Estimates for ideal, clean interfaces

ML-predicted r2SCAN+rVV10 gives the TlF3(010) [Pnma]/CuBSe2(101) [I-42d] interface a W_sep of 1.06 J m-2. ML-predicted r2SCAN+rVV10 gives the YAg(111) [Pm-3m]/Cu3Au(100) [Pm-3m] interface a W_sep of 3.15 J m-2. ML-predicted r2SCAN+rVV10 gives the Co2B(101) [I4/mcm]/RuB2(110) [Pmmn] interface a W_sep of 4.16 J m-2. ML-predicted r2SCAN+rVV10 predicts that the ScGe2(021) [Cmcm]/V6Si5(011) [Ibam] interface has a W_sep of 2.56 J m-2.